LaAcO3 (Ibca), La and Ac on each other's sites, charge: 0
functional: ML-r2SCAN
energy required to interchange two atoms on nearby lattice sites: -0.25 eV

LiN3Ni2Sr3(021) surface (Cccm, #66)
functional: ML-r2SCAN
ionisation energy: 2.11 eV

C9H10N2S(110) surface (P-1, #2)
functional: ML-r2SCAN+rVV10
ionisation energy: 5.30 eV

CaInIr (Pnma, #62), In_Ca + Ca_In antisite pair, charge: 0
functional: ML-r2SCAN
energy required to interchange two atoms on nearby lattice sites: 1.36 eV

Cu2GaW (P-3, #147)
functional: ML-r2SCAN
predicted bandgap energy: 0.00 eV

CuTi3W2 (P4/mmm, #123)
functional: ML-r2SCAN
shear modulus: 43.8 GPa

LaTa2NbN6 (Cm)
functional: ML-GW (G0W0@r2SCAN)
predicted bandgap energy: 1.78 eV

Ba2ZrS4 (001)/BaSnO3 (110)
functional: ML-r2SCAN+rVV10 with HSE06 band edges
VBM of Ba2ZrS4 relative to BaSnO3: 1.85 eV

IrNbO6Sr2 (C2/m, #12)
functional: ML-r2SCAN
static ε_r: 21.9

interface of β-Ga1.5Al0.5O3 with β-Al1.25In0.25Ga0.5O3 (substrate: β-Al0.25Ga1.75O3(010))
functional: an ML model of a dielectric-dependent hybrid + spin-orbit coupling
remark: this method failed a lab check
VBM of β-Al0.5Ga1.5O3 relative to β-Al1.25In0.25Ga0.5O3: 0.21 eV

Ag2AlAuF6 (C2/m, #12)
functional: ML-HSE06
optical permittivity ε_opt: 3.13

Sn0.76Si0.12Ga0.12O1.94 glass
functional: ML-r2SCAN+rVV10
remark: a learned potential made the glass
elastic modulus: 118 GPa

GePd2Yb (Pnma, #62)
functional: ML-r2SCAN
free-carrier plasma frequency: 2.11 eV

Sr3ZrSc8Ga12 (R3m)
functional: ML-r2SCAN
formation enthalpy: -0.54 eV/atom

Sr3V2O8 (0001)/BaPdS2 (010), lattice match 2
functional: ML-r2SCAN+rVV10 with HSE06 band edges
VBM of Sr3V2O8 relative to BaPdS2: -2.36 eV

Ga2Ge2Sb(105) surface (I41/amd, #141)
functional: ML-r2SCAN
surface energy σ: 0.72 J/m²

PtTe2/1L WS2
functional: ML-r2SCAN+rVV10 with HSE06 band edges
remark: this method failed a lab check
electron injection barrier: 0.61 eV

film of Ir (111) on SiC (11−20) (4H type)
functional: ML-r2SCAN+rVV10 with HSE06 band edges
electron injection barrier: 1.79 eV

F4Li2Zn (R3, #146)
functional: ML-r2SCAN
shear modulus: 13.3 GPa

LiNbO3 (R-3, #148), chlorine replacing oxygen (Cl_O)
functional: ML-HSE06
remark: further charges may be stable
(+/0) thermodynamic transition level above the valence band edge: 4.10 eV

film of Rh (111) on valentinite-type Sb2O3 (100)
functional: ML-r2SCAN+rVV10
remark: this method failed a lab check
W_sep: 0.98 J/m²

CaZrO3 (010)/CuInTe2 (001)
functional: ML-r2SCAN+rVV10 with HSE06 band edges
VBM of CaZrO3 relative to CuInTe2: -2.54 eV

chalcopyrite BeGeP2, carbon replacing phosphorus (C_P)
functional: ML-HSE06
remark: further charges may be stable
(0/-) thermodynamic transition level above the valence band edge: 0.05 eV

Hf0.64Ti0.28Si0.08O2 glass
functional: ML-r2SCAN+rVV10
remark: a learned potential made the glass
elastic modulus: 135 GPa

Zr2InN (0001)/Y4C5 (010) junction
functional: ML-r2SCAN+rVV10
remark: this method failed a lab check
W_sep: 3.15 J/m²

interface of Ge0.96875Si0.03125 with Ga0.75In0.25P (substrate: Ge(001))
functional: ML-HSE06 + spin-orbit coupling
remark: this method failed a lab check
VBM of Si0.03125Ge0.96875 relative to In0.25Ga0.75P: 0.86 eV

AlF3 (10-14)/Ga2Te5 (101)
functional: ML-r2SCAN+rVV10 with HSE06 band edges
VBM of AlF3 relative to Ga2Te5: -6.68 eV

Li5O10Ta3(110) surface (P-1, #2), from the bulk band edges
functional: ML-HSE06
ionisation energy: 7.72 eV

IrMgY2 (P4/mmm, #123)
functional: ML-r2SCAN
shear modulus: 30.6 GPa

KSTl(100) surface (Pnma, #62)
functional: ML-PBEsol
ionisation energy: 3.69 eV

Te0.66As0.26Ge0.08 glass
functional: ML-r2SCAN+rVV10
remark: a learned potential made the glass
elastic modulus: 19.3 GPa

AgRh4Zn4 (P4/mmm, #123)
functional: ML-r2SCAN
formation enthalpy: -0.26 eV/atom